Machine-learning estimates, not calculations

Compound, Symmetry, System, Theory, Result
InGaZnO4, P2/m, "tungsten on the indium site beside substitutional iron on the gallium sublattice, an ordered alloy", ML-HSE06, binding energy (attraction positive) for Fe_Ga(0) + W_In(+2) → Fe_Ga–W_In(+2) 0.35 eV
theta-alumina, -, defect pair of Hf incorporated on the Al sublattice and interstitial vanadium, estimated HSE06, binding energy (positive if they attract) (Hf_Al(+1) + vanadium_i(0) → Hf_Al–vanadium_i(+1)) 0.77 eV
zinc-blende CdTe, F-43m, complex of P at a Te site and Y in place of one Cd atom, surrogate HSE06, binding energy (attraction positive) for P_Te(-1) + Y_Cd(+1) → P_Te–Y_Cd(0) 0.57 eV
orthorhombic Si2N2O, -, Cu_Si-H_i complex, ML-estimated HSE06, energy gain upon Cu_Si(-3) + H_i(-1) → Cu_Si–H_i(-4) -1.21 eV